# Estimates from a network trained on simulations for materials that may not exist

Formula	Functional	Remark	Static dielectric constant
a-GeO2–ZnO–HfO2 (74 mol% GeO2, 14 mol% ZnO, 12 mol% HfO2)	ML-r²SCAN	a learned potential made the glass	8.7
a-In2O3–SiO2–HfO2 (39.9 mol% In2O3, 47.6 mol% SiO2, 12.6 mol% HfO2)	ML-r²SCAN	a learned potential made the glass	11.7
amorphous B56Al30In14 oxide	ML-r²SCAN	a learned potential made the glass	6.64
a-Hf0.74Si0.26O1.8N0.14	ML-r²SCAN	a learned potential made the glass	14.6
a-Ag53Bi22Se16Ta9	ML-r²SCAN	a learned potential made the glass	23.3
a-Ge36Te30Sb19Se15	ML-r²SCAN	a learned potential made the glass	32.4
a-SiO2–CaO (69 mol% SiO2, 31 mol% CaO)	ML-r²SCAN	a learned potential made the glass	6.67
amorphous Zn48Sb27W19Sc6 oxide	ML-r²SCAN	a learned potential made the glass	14.4
a-SiO2–ZrO2–B2O3 (73.2 mol% SiO2, 23.7 mol% ZrO2, 3.1 mol% B2O3)	ML-r²SCAN	a learned potential made the glass	5.89
a-Na2O–ZrO2–GeO2 (37.9 mol% Na2O, 40 mol% ZrO2, 22.1 mol% GeO2)	ML-r²SCAN	a learned potential made the glass	11.7
a-Sr76N9C9H6 (density 2.535 g/cm³)	ML-r²SCAN	a learned potential made the glass	15.0
amorphous Sn44Ge35W21 oxide	ML-r²SCAN	a learned potential made the glass	10.6
a-N8Si92 (density 2.368 g/cm³)	ML-r²SCAN	a learned potential made the glass	17.0
amorphous Ba83La10Y7 oxide	ML-r²SCAN	a learned potential made the glass	18.2
a-Hf0.58Al0.42O0.68N0.74	ML-r²SCAN	a learned potential made the glass	18.5
a-Ta2O5–Nb2O5–La2O3–HfO2 (45.9 mol% Ta2O5, 21.1 mol% Nb2O5, 16.5 mol% La2O3, 16.5 mol% HfO2)	ML-r²SCAN	a learned potential made the glass	20.1
amorphous B43Ta31Ge26 oxide	ML-r²SCAN	a learned potential made the glass	8.2
a-ZnO-SnO2-In2O3 (36.9 mol% SnO2 and 11.7 mol% In2O3, balance ZnO)	ML-r²SCAN	a learned potential made the glass	14.9
a-In2O3–SnO2–Al2O3 (64.7 mol% In2O3, 27.6 mol% SnO2, 7.8 mol% Al2O3)	ML-r²SCAN	a learned potential made the glass	15.4
a-La0.37Si0.36Mg0.18Ta0.09O0.72N0.64	ML-r²SCAN	a learned potential made the glass	17.8
a-Te72Ge28	ML-r²SCAN	a learned potential made the glass	28.0
a-Te80P13Sn7	ML-r²SCAN	a learned potential made the glass	39.6
a-Se52S32Sb16	ML-r²SCAN	a learned potential made the glass	12.3
amorphous Ti41Si31Al28 oxynitride with 77% N	ML-r²SCAN	a learned potential made the glass	16.8